Nb (110)–ZnTiO3 (10−14) interface by ML-r2SCAN+rVV10 with HSE06 band edges → ΦBn 0.99 eV
Mg impurity in Pt at T = 850 K by ML-r2SCAN → grain-boundary segregation free energy ΔG_seg 0.05 eV